Machine-learned estimates follow: all values approximate what the named method would give, and none is a calculation or measurement. Some random noise has been added.

The entry for Ru at an interstitial site adjacent to one Re atom in place of a host Si atom in Si (Fd-3m) records the ML-estimated HSE06 association energy (energy released on pairing, with all species neutral) as 1.92 eV.
Method: ML-estimated HSE06; property: pairing energy (isolated neutral defects minus neutral pair, positive if bound); structure: a defect pair in SiGe, ordered as zinc blende (the real alloy is random) with the Y-on-Ge substitution next to vanadium at a site normally held by Si; value: 3.4 eV.
Note on silicon containing vanadium at an interstitial site attached to a monovacancy with one Sb substituted in its first shell (remark: all defects neutral): binding energy of the added interstitial with ML-estimated HSE06 is 2.6 eV.
The ML-estimated HSE06 prediction for the defect-pair binding energy of a single Co interstitial paired with Mg at a site normally held by Si at nearest-neighbour distance in SiGe, ordered as zinc blende (the real alloy is random) (remark: all defects neutral) is 1.39 eV.
In ML-estimated HSE06, the pair dissociation energy (energy needed to split the neutral pair into isolated neutral defects) associated with P on the Si sublattice and the Mn_i defect side by side in SiGe, ordered as zinc blende (the real alloy is random) is about 1.00 eV.
For Ge (Fd-3m) with one Mo atom in an interstitial position sitting right next to Ba on a host lattice site, the neutral-state binding energy at the ML-estimated HSE06 level of theory is 2.4 eV.
With exchange and correlation described by ML-estimated HSE06, the pair binding energy (neutral charge states, negative if unbound) for the Ru interstitial next to Sc occupying one Ge site in SiGe is 2.59 eV.
System: a single P2Zn2V defect in Ge (Fd-3m); functional: ML-estimated HSE06; overall cluster binding energy (all species neutral, positive when more stable than the fully separated parts): 5.0 eV.
The ML-estimated HSE06 number for the pair binding strength (energy by which the neutral pair lies below its separate neutral constituents) of Sn on a host lattice site in the first coordination shell of one Fe atom in an interstitial position in germanium is 0.2 eV.
The ML-estimated HSE06 value of the association energy (energy released on pairing, with all species neutral) for the first-neighbour pair formed by an extra Cu atom between lattice sites and Ba on a host lattice site in Si is about 2.1 eV.
The ML-estimated HSE06 number for the binding energy (cost of moving the two defects far apart, all species neutral) of the nearest-neighbour pair of an interstitial Na atom and the Mn_Si substitutional defect in Si (Fd-3m) is 1.58 eV.
With ML-estimated HSE06, the full dissociation energy (cost of separating the cluster into a vacancy and individual dopants, all neutral) for a cluster of one N and two Be substituted next to a vacancy in Si is about 5.4 eV.
Turning to germanium containing the Au interstitial attached to the vacancy-dopant cluster Mg4V, the ML-estimated HSE06 capture energy (drop in energy on adding one neutral interstitial to the neutral cluster) amounts to 4.2 eV.
Modelling a complex of Ca substituting for Ge and Pd on the Ge sublattice at nearest-neighbour separation in SiGe, ordered as zinc blende (the real alloy is random) with ML-estimated HSE06, one finds that the defect binding energy (pair and separate parts all uncharged, positive means bound) is 0.9 eV.
